# Output of a DFT surrogate for real and hypothetical materials (not calculations)

When C2H18MnN2O12S2 (20-1) (#2) is calculated with ML-r2SCAN, the surface formation energy is 0.3 J m⁻².

We ran ML-r2SCAN+rVV10 on Rb2SnP2 (#72) and found that its elastic shear modulus is 9 GPa.